Tl4AsP3H8O12 in P1 by ML-HSE06 -> birefringence 0.043
Hf(PuO3)2 in C2/m by ML-r2SCAN, of the electrons alone, at long wavelengths -> birefringence 0.147